These calculated values have been blurred a little, so none is exact

1. HfO2 in Pca21, C on O's site: approximate HSE charge-state transition level (−/2−) under the CBM 3.01 eV